These calculated values have been blurred a little, so none is exact.

The entry for a Zn-on-Ga antisite adjacent to a Zn-on-Ga antisite in InGaZnO4 (indium gallium zinc oxide) (P2/m, ordered alloy) records the approximate r²SCAN pair binding energy (Zn_Ga (q = 0) + Zn_Ga (q = +1) → (Zn_Ga-Zn_Ga) (q = +1), positive if bound) as about 0.2 eV.
For a system consisting of S in place of As or P at the interface of In0.5Ga0.5P on GaAs(001) (0.78×10¹⁴ per cm²), the approximate r²SCAN E_seg (relative to bulk GaAs) is about -0.2 eV.
Evaluating the electron barrier from BiCuS2 into Cu2ZnGeTe4 for emplectite BiCuS2(001) with a kesterite Cu2ZnGeTe4(100) overlayer with approximate r²SCAN+rVV10 with HSE06 band edges gives about -0.12 eV.
We report the approximate HSE pair binding energy (neutral defects, positive if bound) for Ga-site Ti adjacent to an O-site vacancy in monoclinic gallia as about -0.2 eV.
With exchange and correlation described by approximate r²SCAN (Ansatz, on a learned potential's structure, mesh ang: 32), the average segregation energy per defect for the O-doped Ru (10-11) grain boundary (dopant at interstitial position 3, cell enlarged 2-fold) is -0.13 eV.
Turning to migration of the Sn_Ru–V_Ru pair in Ru (elemental ruthenium) (P6_3/mmc, hcp), the approximate r²SCAN upper limit of the migration energy for three-dimensional diffusion amounts to 2.6 eV.
Here the hole barrier from GaAs0.375P0.625 into In0.4375Ga0.5625As for GaAs0.375P0.625/In0.4375Ga0.5625As on GaAs(110) is given by approximate HSE06 + SOC as -0.46 eV.
For N on O's site next to Y on Hf's site in HfO2 (Pca21), the E_rel (lowest found at r = 4.59 Å, q = -2, zero at the nearest pair) expected from approximate r²SCAN is -0.08 eV.
For the interface of In0.75Al0.0625Ga0.1875P with In0.1875Al0.75Ga0.0625As, (001) orientation, at the in-plane lattice constant of GaAs, approximate HSE06 + SOC gives the electron barrier from In0.75Al0.0625Ga0.1875P into In0.1875Al0.75Ga0.0625As as 0.23 eV.
Within the approximate r²SCAN+rVV10 with HSE06 band edges approximation, the hole barrier from WTe2 into MoSeTe for MoSeTe on WTe2 (remark: this method failed a lab check: barrier for holes) takes the value about 0.4 eV.
The approximate r²SCAN prediction for the pair binding energy (Te_As (q = +1) + V_Ga (q = -2) → (Te_As-V_Ga) (q = -1), positive if bound) of As-site Te adjacent to a Ga-site vacancy in zinc-blende gallium monoarsenide (remark: v_Ga can rearrange into a lower defect) is about 1.05 eV.
Note on the interface of Zn0.875Cd0.125S0.5625Te0.4375 with CdMgS (18.75% Cd), (001) orientation, at the in-plane lattice constant of GaAs: hole barrier from Zn0.875Cd0.125S0.5625Te0.4375 into Cd0.1875Mg0.8125S with approximate HSE06 + SOC is about 1.83 eV.
We consider interstitial Cl at the Al0.25Ga0.75As/GaAs(001) interface (1.56×10¹⁴ atoms/cm²), for which the approximate HSE E(interstitial in GaAs bulk) − E(main interface site) is about 0.2 eV.
The short answer is that the approximate r²SCAN (VASP, relaxed) segregation energy with respect to a bulk site for As_Ge at the a-Ti0.33(Si,Ge)0.67/Si0.5Ge0.5 interface (layer 3, site 4, neighbors: 1 Ti + 1 Ge + 3 Si, sample 4) is about -0.31 eV.
The approximate r²SCAN E_seg (relative to bulk AlAs) for Bi in place of As at the interface of AlAs on GaAs(001) (1.56×10¹⁴ per cm²) is -0.42 eV.
The approximate r²SCAN value of the activation energy for diffusion for vacancy-mediated vanadium diffusion on the Mo sublattice in Mo (molybdenum) (Im-3m, bcc) is about 4.28 eV.
Approximate r²SCAN | B_i migration in GaN (gallium mononitride) (P6_3mc, wurtzite, charge state +3) | migration energy for two-dimensional diffusion in the (0 0 1) plane | about 0.5 eV
What does approximate HSE give for the E_seg (relative to bulk In0.5Ga0.5As) of Sb_As or Sb_P at the In0.5Ga0.5As/InP(001) interface (1.43×10¹⁴ atoms/cm²)? -0.01 eV.
